Task: estimate the ML-DFT (r2SCAN) result for monoclinic FeRh6Au2 in No. 12.
Answer: estimated band gap with spin-orbit coupling 0.00 eV

Task: estimate the ML-r2SCAN+U result for Cs2UCl5F in Cm.
Answer: estimated band gap with spin-orbit coupling 1.75 eV